Surrogate-model predictions for materials that may not exist (not simulated directly):

Calculations on ZnBeO2 (space group I-42d) with ML-r²SCAN yield a CBM effective mass of 0.38 m_e. With ML-r²SCAN, we obtain for Cd2Al2Sc4CaO12 (space group Cmcm) a CBM effective mass of 0.58 m_e. Calculations on KNaSrCl4 (space group Imma) with ML-r²SCAN+rVV10 yield a CBM effective mass of 0.47 m_e. With ML-r²SCAN+U, we obtain for MnMgF6 (space group R-3) a CBM effective mass of 7.7 m_e.